Ba5Pt3 (101) in C2/m was studied in ML-r2SCAN, where its work function equals 2.4 eV.
amorphous Bi73Si27 oxynitride with 7% N was studied in ML-r2SCAN+rVV10 (remark: a learned potential made the glass), where its Young's modulus equals 53 GPa.
Within ML-r2SCAN with HSE06's shift, amorphous Hf77Ni23 oxide (remark: a learned potential made the glass; this method failed a lab check) is found to have a predicted Tauc gap of 4.8 eV.
Within ML-r2SCAN with HSE06 band edges, Fe/3C-SiC(001) (remark: this method failed a lab check) is found to have an electron barrier of 0.4 eV.
Within ML-r2SCAN+U+rVV10, chromium(III) chloride in R-3 (300 K) is found to have an isotopically pure lattice thermal conductivity of 8 W/(m K).
Within ML-r2SCAN+rVV10, face-centered cubic Pt(111) on hexagonal CuI(0001)A (remark: this method failed a lab check) is found to have a work of separation of 1.5 J/m².
Sc2Ti5O13 in Cmcm was studied in ML-HSE06, where its predicted band gap equals 4.1 eV.
Within ML-r2SCAN, MgPd on Cd2SeTe(001) is found to have an interface energy of 0.3 J/m².